CsS(011) (Immm)/La$_2$O$_3$(110) (Ia$\bar{3}$) by ML-r²SCAN+rVV10 (remark: this method failed a lab check) => separation work 0.5 J/m2
TlErS$_2$(0001) (R$\bar{3}$m)/BaTiSi$_3$O$_9$(0001) (P$\bar{6}$c2) by ML-r²SCAN+rVV10 (remark: this method failed a lab check) => separation work 0.5 J/m2
CrSBr(001) (Pmmn)/BaO(100) (Fm$\bar{3}$m) by ML-r²SCAN+rVV10 (remark: this method failed a lab check) => separation work 0.4 J/m2
NbSi$_2$(0001) (P6$_2$22)/BiOF(001) (P4/nmm) by ML-r²SCAN+rVV10 (remark: this method failed a lab check) => separation work 0.9 J/m2
P4/nmm BiOBr(001) on Pmc21 ScAlN2(110) [wurtzite (10-10)] by ML-r²SCAN+rVV10 (remark: this method failed a lab check) => separation work 0.5 J/m2
P-6m2 TaN(11-20) on P-6m2 WC(10-10) by ML-r²SCAN+rVV10 (remark: this method failed a lab check) => separation work 4.3 J/m2
LaYO$_3$(100) (Pnma)/CuAlS$_2$(110) (I$\bar{4}$2d) by ML-r²SCAN+rVV10 (remark: this method failed a lab check) => separation work 1.5 J/m2
RuTe$_2$(100) (Pa$\bar{3}$)/KMgH$_3$(110) (Pm$\bar{3}$m) by ML-r²SCAN+rVV10 (remark: this method failed a lab check) => separation work 0.9 J/m2
AlInP$_2$(100) (P$\bar{4}$m2) [zincblende (110)]/Si(100) (Fd$\bar{3}$m), coincidence cell 3 by ML-r²SCAN+rVV10 (remark: this method failed a lab check) => separation work 1.8 J/m2
HfGe$_2$(010) (Cmcm)/CaAgAs(0001) (P$\bar{6}$2m) by ML-r²SCAN+rVV10 (remark: this method failed a lab check) => separation work 1.7 J/m2
K$_3$OI(100) (Pm$\bar{3}$m)/SrZrO$_3$(110) (Pm$\bar{3}$m) by ML-r²SCAN+rVV10 (remark: this method failed a lab check) => separation work 1.2 J/m2
TiN(100) (Fm$\bar{3}$m)/BiVO$_4$(010) (C2/c) by ML-r²SCAN+rVV10 (remark: this method failed a lab check) => separation work 1.4 J/m2
LaBi(100) (Fm$\bar{3}$m)/BaGeO$_3$(001) (P2$_1$2$_1$2$_1$) by ML-r²SCAN+rVV10 (remark: this method failed a lab check) => separation work 0.6 J/m2
Nb$_4$AlC$_3$(0001) (P6$_3$/mmc)/HoTe(100) (Fm$\bar{3}$m) by ML-r²SCAN+rVV10 (remark: this method failed a lab check) => separation work 2.2 J/m2
Cu$_2$O(110) (Pn$\bar{3}$m)/ScAl$_3$C$_3$(10$\bar{1}$2) (P6$_3$/mmc), coincidence cell 2 by ML-r²SCAN+rVV10 (remark: this method failed a lab check) => separation work 2.9 J/m2
ZnS(111)A (F$\bar{4}$3m)/RbF(100) (Fm$\bar{3}$m) by ML-r²SCAN+rVV10 (remark: this method failed a lab check) => separation work 0.6 J/m2
Im-3m Cr(110) on R-3m B(10-11) by ML-r²SCAN+rVV10 (remark: this method failed a lab check) => separation work 4.5 J/m2
TmAu(100) (Pm$\bar{3}$m)/TlBiTe$_2$(10$\bar{1}$4) (R$\bar{3}$m) by ML-r²SCAN+rVV10 (remark: this method failed a lab check) => separation work 2.3 J/m2
P-6m2 TaN(10-10) on P21/c Pt5Se4(001) by ML-r²SCAN+rVV10 (remark: this method failed a lab check) => separation work 0.8 J/m2
SiO$_2$(100) (I$\bar{4}$2d)/ZrCoBi(110) (F$\bar{4}$3m) by ML-r²SCAN+rVV10 (remark: this method failed a lab check) => separation work 2.3 J/m2
CuTe(001) (Pmmn)/ZnAl$_2$Se$_4$(100) (I$\bar{4}$) by ML-r²SCAN+rVV10 (remark: this method failed a lab check) => separation work 0.1 J/m2
Fd-3m ScNi2(111) on Cmc21 Y3GaO6(110) by ML-r²SCAN+rVV10 (remark: this method failed a lab check) => separation work 2.1 J/m2
Ti(10$\bar{1}$0) (P6$_3$/mmc)/CuInS$_2$(101) (I$\bar{4}$2d) by ML-r²SCAN+rVV10 (remark: this method failed a lab check) => separation work 3.5 J/m2
ErMg(110) (Pm$\bar{3}$m)/BiSe$_2$(100) (C2/m) by ML-r²SCAN+rVV10 (remark: this method failed a lab check) => separation work 2.9 J/m2